Machine-learning estimates, not calculations

4H-SiC (P63mc), N interstitial and Sn at a site normally held by Si side by side
functional: ML-predicted HSE06
remark: shallow levels aren't counted
transition level above valence band (0/-1): 1.88 eV

monoclinic HfO2 (P21/c), P at an O site next to interstitial H
functional: ML-predicted HSE06
binding energy (positive if they attract) (P_O(+5) + H_i(+1) → P_O–H_i(+6)): -0.64 eV

α-Al2O3 (R-3c), Sn on the Al sublattice with substitutional K on the Al site as its nearest neighbour
functional: estimated HSE06
pair binding energy (K_Al(+1) + Sn_Al(+1) → K_Al–Sn_Al(+2)): 0.16 eV

diamond cubic Si (Fd-3m), Cr interstitial paired with a H_i interstitial
functional: ML-HSE06
remark: shallow levels aren't counted
(+1/0) level measured from the valence band maximum: 0.24 eV